Rough figures, taken from calculations and perturbed at random

monoclinic hafnium oxide, Hf-site Sc paired with O-site N by approximate HSE06 => binding energy (positive if they attract) (between neutral defects) 2.03 eV